# Output of a DFT surrogate for known or invented materials (not first-principles results)

With ML-r²SCAN+rVV10, we obtain for Se12H12Ho2N2O16 in P-1 a Debye-averaged speed of sound of 2.06 km/s. With ML-r2SCAN, we obtain for Ba4LaVZn2O12 in Ima2 a Debye-averaged speed of sound of 2.98 km/s. With ML-r2SCAN, we obtain for NbCuHfS4 in Imma a Debye-averaged speed of sound of 2.93 km/s. With ML-r2SCAN, we obtain for Ta2NbAl9Pd12 in I4/mmm a Debye-averaged speed of sound of 2.93 km/s. With ML-r²SCAN+rVV10, we obtain for N10H16NiO9S in P21 a Debye-averaged speed of sound of 2.63 km/s. Calculations on Sr2Nd2Dy2HfPdO12 in P-1 with ML-r2SCAN yield a Debye-averaged speed of sound of 3.57 km/s. With ML-r2SCAN, we obtain for YZnGe2 in P4/nmm a Debye-averaged speed of sound of 3.10 km/s. Calculations on TeCo6 in I4/mmm with ML-r2SCAN yield a Debye-averaged speed of sound of 2.39 km/s. Calculations on Cs14Sr14CaN6 in Fm-3m with ML-r2SCAN yield a Debye-averaged speed of sound of 1.56 km/s. With ML-r²SCAN+U, we obtain for AsO2 in P1 a Debye-averaged speed of sound of 2.71 km/s. Calculations on ZrAg8Te3Se2S in R3 with ML-r²SCAN+rVV10 yield a Debye-averaged speed of sound of 1.48 km/s. Calculations on SrPdPtGe2 in P4/nmm with ML-r2SCAN yield a Debye-averaged speed of sound of 2.20 km/s. Calculations on MgZn7Fe24O8 in P63/m with ML-r2SCAN yield a Debye-averaged speed of sound of 3.18 km/s. Calculations on FeScCoGe in P-43m with ML-r2SCAN yield a Debye-averaged speed of sound of 3.88 km/s. Calculations on Na2NiAlF7 in Imma with ML-r²SCAN+U+rVV10 yield a Debye-averaged speed of sound of 3.91 km/s. Calculations on ZrAgGa in P-62m with ML-r2SCAN yield a Debye-averaged speed of sound of 3.11 km/s.